According to ML-r2SCAN meta-GGA, Ag$_{2}$Mg$_{2}$O$_{14}$S$_{2}$W$_{3}$ (P2$_{1}$, #4) has a single-crystal elastic constant C13 of 36 GPa.
According to ML-r2SCAN meta-GGA, V4MnIr (Cmmm) has a single-crystal elastic constant C13 of 107 GPa.
At the ML-r2SCAN meta-GGA level, GaRhRuTa (I$\bar{4}$m2, #119) shows a single-crystal elastic constant C13 of 198 GPa.
According to ML-r2SCAN meta-GGA, CaPd$_{3}$Sn$_{2}$ (P6$_{3}$/mmc, #194) has a single-crystal elastic constant C13 of 52 GPa.
According to ML-r2SCAN+U, samarium cobalt oxide (Pnma, #62) has a single-crystal elastic constant C13 of 152 GPa.
According to ML-r2SCAN meta-GGA, Al$_{2}$Co$_{2}$LaY$_{2}$ (P2/m, #10) has a single-crystal elastic constant C13 of 42 GPa.
At the ML-r2SCAN+rVV10 level, CaCu$_{2}$S$_{2}$Sn$_{3}$Te$_{6}$Zn (C2, #5) shows a single-crystal elastic constant C13 of 25 GPa.
According to ML-r2SCAN meta-GGA, Ag$_{2}$AlGa$_{3}$Ni$_{2}$ (C2/m, #12) has a single-crystal elastic constant C13 of 76 GPa.
According to ML-r2SCAN meta-GGA, Zr2Pd2Sc (P4/mbm) has a single-crystal elastic constant C13 of 106 GPa.
At the ML-r2SCAN meta-GGA level, Ti4C2PSe (P-6m2) shows a single-crystal elastic constant C13 of 112 GPa.
At the ML-r2SCAN meta-GGA level, Au$_{10}$InLaRu$_{14}$ (Imm2, #44) shows a single-crystal elastic constant C13 of 135 GPa.
At the ML-r2SCAN+rVV10 level, scandium disilicate (Pnma, #62) shows a single-crystal elastic constant C13 of 102 GPa.
According to ML-r2SCAN meta-GGA, AlNb6 (I4/mmm) has a single-crystal elastic constant C13 of 133 GPa.
At the ML-r2SCAN meta-GGA level, Nb6Cr3Sn2GeRh12 (I4/mmm) shows a single-crystal elastic constant C13 of 171 GPa.
At the ML-r2SCAN meta-GGA level, Al$_{8}$CuFe$_{2}$NiS$_{16}$ (P1, #1) shows a single-crystal elastic constant C13 of 39 GPa.
At the ML-r2SCAN meta-GGA level, HgNbO$_{3}$ (C2/m, #12) shows a single-crystal elastic constant C13 of 57 GPa.
At the ML-r2SCAN meta-GGA level, AgMg$_{12}$Rh$_{16}$Sc$_{5}$ (P4/mmm, #123) shows a single-crystal elastic constant C13 of 90 GPa.
At the ML-r2SCAN meta-GGA level, Li$_{3}$N$_{4}$Ru (P2/c, #13) shows a single-crystal elastic constant C13 of 43 GPa.
According to ML-r2SCAN meta-GGA, La$_{4}$N$_{4}$O$_{3}$Sb (P3, #143) has a single-crystal elastic constant C13 of 80 GPa.
According to ML-r2SCAN+U, CoGa$_{3}$O$_{24}$P$_{6}$V$_{2}$ (P1, #1) has a single-crystal elastic constant C13 of 100 GPa.
According to ML-r2SCAN meta-GGA, CrNb$_{5}$Rh$_{4}$ (P4/mmm, #123) has a single-crystal elastic constant C13 of 168 GPa.
At the ML-r2SCAN+rVV10 level, BBa$_{2}$S$_{5}$Sc (Cmc2$_{1}$, #36) shows a single-crystal elastic constant C13 of 31 GPa.
At the ML-r2SCAN meta-GGA level, CrLaS$_{3}$ (Pnma, #62) shows a single-crystal elastic constant C13 of 60 GPa.
According to ML-r2SCAN meta-GGA, In$_{2}$Mg$_{3}$ (P4/mbm, #127) has a single-crystal elastic constant C13 of 35 GPa.